# Neural-network predictions for possibly hypothetical materials

| Crystal | Space group | Method | Remark | Result |
|---|---|---|---|---|
| Sn2In2O5 | P2_1/m, no. 11 | ML-r²SCAN+U | - | heat of formation -1.6 eV/atom |
| (11-20)-oriented GaSi2C2N surface | P3m1, no. 156 | ML-DFT-r2SCAN | - | surface energy γ 2.8 J/m² |
| CrInBa2Te5 | Cmc2_1, no. 36 | ML-r²SCAN+rVV10 | - | G-modulus 17 GPa |
| (01-15)-oriented Hf4ON3 surface | R-3m, no. 166 | ML-r²SCAN+rVV10 | - | work function 3.0 eV |
| 2L-CaHI | - | ML-r²SCAN+rVV10 | this method failed a lab check | interfacial work of separation 0.23 J/m² |
| Cu3InBaS4 | P2_12_12_1, no. 19 | ML-r²SCAN+rVV10 | - | static ε_r 13 |
| Ge6H8Cl2O4Pb2 | P2_1/c, no. 14 | ML-r²SCAN+rVV10 | - | G-modulus 8 GPa |
| Mn6V8CaLiK16H48 | Fm-3m, no. 225 | ML-r²SCAN+rVV10 | - | estimated VBM–CBM gap 0.0 eV |
| Sc2SnSe4 | Cmcm | ML-DFT-HSE06 | - | estimated VBM–CBM gap 1.0 eV |
| In(101)/1L SnS | - | ML-r²SCAN+rVV10 | - | unrelaxed work of adhesion 0.5 J/m² |
| Ag(111) coating on MoO3(100) (molybdite type) | - | ML-r²SCAN+rVV10 | this method failed a lab check | ideal work of separation (W_sep) 0.7 J/m² |
| Hf3AsP2 | P6_3/mmc, no. 194 | ML-DFT-r2SCAN | - | heat of formation -1.3 eV/atom |
| AgSn2P3O12 | R-3, no. 148 | ML-DFT-HSE06 | - | estimated VBM–CBM gap 4.5 eV |
| FeCaSbO5 | C2/c, no. 15 | ML-DFT-HSE06 | - | clamped-ion dielectric permittivity ε(∞) 3.7 |
| Ni20Mg3C4N2 | Fm-3m, no. 225 | ML-DFT-r2SCAN | without LO-TO splitting | highest phonon wavenumber at q = 0 (without LO–TO splitting) 728 cm-1 |
| Zn0.1875Cd0.8125Se–MgSe0.6875Te0.3125 heterointerface on a (001) InP substrate | - | ML-HSE06 + spin-orbit coupling | this method failed a lab check | band offset VBM(Zn0.1875Cd0.8125Se) − VBM(MgSe0.6875Te0.3125) 0.1 eV |